Approximate values from a learned model for possibly hypothetical materials (not calculations):

formula & symmetry & functional & result \\
\hline
Mg3MnFe2W2O12 & P1, no. 1 & ML-r2SCAN+U & effective hole mass 20.7 m_0 \\
Ba3La2UN6 & C2/m, no. 12 & ML-r2SCAN meta-GGA & effective hole mass 0.95 m_0 \\
KRbScZnF7 & Cmc2_1, no. 36 & ML-r2SCAN meta-GGA & effective hole mass 6.0 m_0 \\
Er2Te5O13 & P-1, no. 2 & ML-r2SCAN+rVV10 & effective hole mass 2.27 m_0 \\
BaAlSi5O2N7 & P1 & ML-r2SCAN meta-GGA & effective hole mass 2.18 m_0 \\
RbCeTeSe3 & Cmcm, no. 63 & ML-r2SCAN+rVV10 & effective hole mass 3.8 m_0 \\
Be3P2S4O4 & C2/m, no. 12 & ML-r2SCAN meta-GGA & effective hole mass 1.25 m_0 \\
CaLaCoN2 & Pnma, no. 62 & ML-r2SCAN meta-GGA & effective hole mass 3.4 m_0 \\
Rb3Au3Bi2 & R-3m, no. 166 & ML-r2SCAN+rVV10 & effective hole mass 0.54 m_0 \\
C14H8In2 & Cmce & ML-r2SCAN+rVV10 & effective hole mass 2.14 m_0 \\
Tl(OH)F2·H2O & Cm, no. 8 & ML-r2SCAN+rVV10 & effective hole mass 4.0 m_0 \\
Na2SiB3 & R-3m, no. 166 & ML-r2SCAN meta-GGA & effective hole mass 0.68 m_0 \\
K2TlIrI6 & Fm-3m, no. 225 & ML-r2SCAN+rVV10 & effective hole mass 1.37 m_0 \\
AcBi2SbI6Br6 & P21/m & ML-r2SCAN meta-GGA & effective hole mass 2.23 m_0 \\
AgSr(SO4)2 & C2/m & ML-r2SCAN meta-GGA & effective hole mass 4.0 m_0 \\
Pb2GeS3 & Pm, no. 6 & ML-r2SCAN+rVV10 & effective hole mass 0.297 m_0 \\
CsBaNbO4 & P312, no. 149 & ML-r2SCAN meta-GGA & effective hole mass 6.3 m_0 \\
Cs3SrCd2F9 & P-3m1, no. 164 & ML-r2SCAN meta-GGA & effective hole mass 1.98 m_0 \\
ordered InTeSe0.5S0.5 & P2_13, no. 198 & ML-HSE06 with spin-orbit coupling where it matters, averaged at 300 K, over all directions & direction-averaged hole mass from HSE06 1.04 m_0 \\
Sc5O7Br & Pnnm, no. 58 & ML-r2SCAN+rVV10 & effective hole mass 2.91 m_0 \\
BaZnAl2S5 & P2_1, no. 4 & ML-HSE06 with spin-orbit coupling where it matters, averaged at 300 K, over all directions & direction-averaged hole mass from HSE06 1.94 m_0 \\
LiSbMoO4(SO4) & I-4 & ML-r2SCAN meta-GGA & effective hole mass 2.35 m_0 \\
Rb2VO3F & Pnma, no. 62 & ML-r2SCAN meta-GGA & effective hole mass 6.4 m_0 \\
Sr5Cr2O7 & P-1, no. 2 & ML-r2SCAN meta-GGA & effective hole mass 9.4 m_0 \\
Rb2La2US6 & P1, no. 1 & ML-r2SCAN+rVV10 & effective hole mass 16.4 m_0 \\
Ra2HfVO6 & I4/mmm, no. 139 & ML-r2SCAN+U & effective hole mass 4.6 m_0 \\
LiSbAg2F8 & I422, no. 97 & ML-r2SCAN meta-GGA & effective hole mass 11.0 m_0 \\
K2TcW3O12 & Pnma, no. 62 & ML-r2SCAN meta-GGA & effective hole mass 3.6 m_0 \\
S7H9ClO3 & P2_12_12_1, no. 19 & ML-r2SCAN+rVV10 & effective hole mass 9.3 m_0 \\
Sr2PuMn5PbO14 & Pm, no. 6 & ML-r2SCAN+U & effective hole mass 3.3 m_0 \\
C4H5O3Cl3 & C2, no. 5 & ML-r2SCAN+rVV10 & effective hole mass 7.5 m_0 \\
Rb2BeGeCl6 & R3m, no. 160 & ML-r2SCAN+rVV10 & effective hole mass 1.50 m_0 \\